## a-Ti0.6Si0.4O1.45N0.36
ML-r2SCAN with HSE06's shift results
remark: a learned potential made the glass; this method failed a lab check
predicted optical band gap E_g from the Tauc plot: 3.6 eV

## AgPtO2 [P2/m, no. 10], hydrogen interstitial
ML-HSE results
remark: further charges may be stable
ε(+/0) − E_v: 1.7 eV

## Os(0001)/single-layer InSe
ML-r2SCAN+rVV10 with HSE06 band edges results
remark: this method failed a lab check
n-type Schottky barrier: 0.7 eV

## a-Si0.75Ca0.25O1.01N0.5
ML-r2SCAN+rVV10 results
remark: a learned potential made the glass
Young's modulus E: 105 GPa